Neural-network predictions for materials that may not exist.

The (110) surface of Fe3Zn (space group Pm-3n) was studied in ML-r2SCAN meta-GGA, where its work function equals 4.23 eV.

The (310) facet of cubic iridium silicide (Ir3Si) (space group Pm-3n) was studied in ML-r2SCAN meta-GGA, where its work function equals 5.08 eV.

SrTiO3 (space group R3) was studied in ML-r2SCAN meta-GGA, where its mean linear thermal expansion at 300 K equals 9.8 ppm/K.

tetragonal lanthanum scandium tin oxide (La2ScSnO) (space group P4/mmm) was studied in ML-r2SCAN meta-GGA, where its plasma frequency equals 3.39 eV.

amorphous SiO2/HfO2 with a mixed-oxide dipole layer (75% Pm, 25% Sm) was studied in ML-r2SCAN meta-GGA (remark: a learned potential made the glass; this method failed a lab check; the HfO2 is largely crystalline), where its threshold shift equals -0.540 V.

Within ML-r²SCAN+U and HSE06, tetragonal rubidium cobalt fluoride (RbCoF3) (space group P-42_1c) is found to have a static dielectric constant of 6.6.

Within ML-HSE06 hybrid DFT, amorphous Si39As15S25Te21 (remark: a learned potential made the glass) is found to have a predicted gap without tail states of 2.15 eV.

Within ML-DFT (PBEsol), tetragonal intermetallic Fe6ZnSn (space group P4/mmm) is found to have a resistivity at 300 K of 16.9 μΩ cm.

triclinic C14H18O12S2Zn (space group P-1) was studied in ML-r2SCAN meta-GGA, where its mean lattice thermal conductivity with one isotope of each element at 300 K by the Boltzmann equation in r2SCAN equals 1.50 W/(m K).

The (10-110) surface of RaMnF6 (space group R-3m) (from the bulk band edges) was studied in ML-HSE06 hybrid DFT, where its ionization potential equals 10.30 eV.

non-crystalline hafnium magnesium oxide (Mg/(Hf+Mg) = 0.41) was studied in ML-r²SCAN+rVV10 (remark: a learned potential made the glass), where its Young's modulus equals 143 GPa.

Within ML-r²SCAN with HSE06 band edges, a silicon dopant on a boron site in orthorhombic CsBF4 (space group Pnma) (remark: further charges may be stable) is found to have a transition level above valence band (0/-1) of 7.70 eV.

A tin dopant on an antimony site in monoclinic rhodium antimonide (RhSb2) (space group P2_1/c) was studied in ML-r²SCAN with HSE06 band edges (remark: further charges may be stable), where its transition level above valence band (0/-1) equals 0.00 eV.

Within ML-r2SCAN meta-GGA, tetragonal barium gold gallium sulfide (BaAu3GaS4) (space group I4/m) (temperature: 300) is found to have a mean lattice thermal conductivity with one isotope of each element at 300 K by the Boltzmann equation in r2SCAN of 0.80 W/(m K).

Within ML-r²SCAN+D3, non-crystalline Si-Se-As (45 at.% Se and 9 at.% As, balance Si) (remark: a learned potential made the glass) is found to have a formation energy of -0.25 eV/atom.

Within ML-r2SCAN meta-GGA, tetragonal Hf2ZrAg5PtRh3 (201) (space group P4/mmm) is found to have a work function of 4.40 eV.

Within ML-r²SCAN+rVV10, monoclinic AsS2 (space group P2_1/c) is found to have a static dielectric constant of 9.9.

the Ni3B–3C-SiC(100) interface was studied in ML-r²SCAN with HSE06 band edges (remark: this method failed a lab check), where its electron barrier equals 0.62 eV.

monoclinic Tl2SrAs2O7 (space group C2) was studied in ML-DFT (PBEsol), where its bulk modulus equals 36.0 GPa.

Within ML-r²SCAN with HSE06's shift, non-crystalline S-Ge-Sb-Te (23 at.% Ge, 18 at.% Sb and 5 at.% Te, balance S) (remark: a learned potential made the glass; this method failed a lab check) is found to have a predicted Tauc gap of 1.59 eV.

The (110) facet of cubic copper nickel telluride (CuNi5Te8) (space group F-43m) was studied in ML-r2SCAN meta-GGA, where its surface energy equals 0.48 J/m².

P21/m TiS3(10-1) on P42/mnm TiO2(110) was studied in ML-r²SCAN+rVV10 with HSE06 band edges, where its valence offset (film less substrate) equals 2.50 eV.

orthorhombic magnesium titanium oxide (MgTiO3) (space group Pnma) was studied in an ML model of an optimally tuned hybrid, where its predicted band gap equals 4.56 eV.

A silicon dopant on a gallium site in orthorhombic CaGaO(BO3) (space group Ccc2) was studied in ML-r²SCAN with HSE06 band edges (remark: further charges may be stable), where its transition level above valence band (+1/0) equals 5.32 eV.

tetragonal intermetallic Pu5Ga3 (210) (space group I4/mcm) was studied in ML-r2SCAN meta-GGA, where its work function equals 3.19 eV.

a crystalline Ru3NbN4 gate electrode on a-SiO2 was studied in ML-r2SCAN meta-GGA (remark: a learned potential made the glass), where its unrelaxed work of separation equals 0.72 J/m².

Within ML-r²SCAN+rVV10 with HSE06 band edges, Pb(001) on TiO2-terminated BaTiO3(001) is found to have an electron barrier of 0.03 eV.

Within ML-r²SCAN+rVV10, monoclinic K2PuSbS4 (space group P2/m) is found to have a predicted band gap of 0.75 eV.

Within ML-r²SCAN on a learned potential's paths, Pu migration by the interstitial mechanism in LiPu4Mn2AgO16 (space group P2/m) (path: the easiest) is found to have a migration barrier of 1.81 eV.

Within ML-r2SCAN meta-GGA, triclinic niobium copper boride (Nb5CuB3) (space group P-1) is found to have a shear modulus of 139 GPa.

Sn(100) on Ta3N5(110) (pseudobrookite structure) was studied in ML-r²SCAN+rVV10 with HSE06 band edges, where its electron barrier equals 0.25 eV.

Sr in Ti at 600 K was studied in ML-r2SCAN meta-GGA, where its free energy of segregation to grain boundaries equals -0.49 eV.